Estimated by a model fitted to DFT

tetragonal TiAl(101) deposited on tetragonal Ta5Si3(110) / ML-predicted r2SCAN+rVV10 / work of separation 3.92 J/m²
cuprite Cu2O(110) deposited on tetragonal SnF4(001) / ML-predicted r2SCAN+rVV10 / work of separation 0.68 J/m²
cubic ZnAl2O4(110) deposited on double perovskite Ca3WO6(010) / ML-predicted r2SCAN+rVV10 / work of separation 1.92 J/m²
TaN(11-20) [P-6m2] deposited on tetragonal CuAl2(101) / ML-predicted r2SCAN+rVV10 / work of separation 3.1 J/m²
Ce(111)/Zr-terminated SrZrO3(101) interface / ML-predicted r2SCAN+rVV10 (remark: this method failed a lab check: a work of adhesion's change between two substrates) / work of separation 1.75 J/m²
orthorhombic Pd2B(010) deposited on rhombohedral NaHF2(01-12) / ML-predicted r2SCAN+rVV10 (remark: this method failed a lab check: work of separation) / work of separation 0.41 J/m²
P42/mnm SnO2(100) on Pnna BiNbO4(110) / ML-predicted r2SCAN+rVV10 / work of separation 1.58 J/m²
D019 Ti3Al(0001) deposited on tetragonal TiAl(001) / ML-predicted r2SCAN+rVV10 / work of separation 4.38 J/m²
P63mc GaN(10-10) on P-3m1 Nd2O2Se(0001) / ML-predicted r2SCAN+rVV10 / work of separation 1.34 J/m²
orthorhombic perovskite BaTiO3(100) deposited on cubic Mg3NF3(100) / ML-predicted r2SCAN+rVV10 / work of separation 3.04 J/m²
Ti(0001) on B-ended MgB2(10−14) (aluminium diboride structure) / ML-predicted r2SCAN+rVV10 (remark: this method has passed no lab check, and failed one on pairs that react) / work of separation 3.57 J/m²
tetragonal WB(112) deposited on cubic CaS(100) / ML-predicted r2SCAN+rVV10 (remark: this method failed a lab check: work of separation) / work of separation 1.05 J/m²
orthorhombic ScSi(111) deposited on rhombohedral RbTbSe2(10-11) / ML-predicted r2SCAN+rVV10 (remark: this method failed a lab check: work of separation) / work of separation 0.64 J/m²
tetragonal Hf2Ge(101) deposited on rhombohedral Bi(01-15) / ML-predicted r2SCAN+rVV10 / work of separation 1.68 J/m²
body-centered cubic Ta(111) deposited on rhombohedral RbLaO2(10-14) / ML-predicted r2SCAN+rVV10 (remark: this method failed a lab check: work of separation) / work of separation 1.64 J/m²
hexagonal YB2(11-20) deposited on cubic CdS(100) / ML-predicted r2SCAN+rVV10 (remark: this method failed a lab check: work of separation) / work of separation 1.86 J/m²